These calculated values have been blurred a little, so none is exact

approximate r2SCAN meta-GGA run on zinc sulfide (ZnS) (F-43m, #216), sodium–vacancy pair moving on the zinc sublattice, zinc-blende, q=-3 (remark: The guest and the vacancy have formal charges of one sign, so they may repel, and be kept together only by the definition; In r2SCAN a form with the empty site further from the guest, or the host further rearranged, lies up to 0.3 eV below the lowest compact form; The r2SCAN search in 216 sites also met a path whose top is at only about 0.9 eV) finished: 3D migration energy barrier Em = 1.33 eV
approximate r2SCAN meta-GGA run on boron nitride (BN) (P6_3/mmc, #194), gold interstitial migration, hexagonal, q=+1 finished: (0 0 1) in-plane migration barrier = 0.12 eV